| Crystal | Space group | System | Functional | Remark | Result |
|---|---|---|---|---|---|
| MnAl(001) (P4/mmm)/AlN(0001)A (P6₃mc) interface, lattice match 2 | - | - | ML-r2SCAN+rVV10 with HSE06 band edges | this method failed a lab check | n-type Schottky barrier height 2.66 eV |
| SnSrF₄ | P4/nmm, No. 129 | migration of the F vacancy, ion charge: 1, path: the easiest | ML-HSE06 on a learned potential's paths | - | Em 0.15 eV |
| Ge8H16Cl4S2Te | P21/c | - | ML-r2SCAN+rVV10 | - | hole mass 2.72 m_e |
| ZnSi₂PN₅ | Cmc2₁, No. 36 | - | ML-DFT-HSE06 | - | predicted electronic band gap 4.03 eV |
| amorphous W53In25As22 oxide | - | - | ML-r2SCAN+rVV10 | a learned potential made the glass | E_form -2.03 eV atom⁻¹ |
| SrSn(BO3)2 | R-3 | - | ML-DFT-HSE06 | - | predicted electronic band gap 5.84 eV |
| NbN(100) (Fm3̄m)/InF₃(0001) (R3̄c) junction | - | - | ML-r2SCAN+rVV10 | this method failed a lab check | separation work 1.63 J/m^2 |
| In | I4/mmm, No. 139 | dilute Hf solute | ML-DFT-r2SCAN | - | solution energy E_sol (elemental solute reference) 0.12 eV |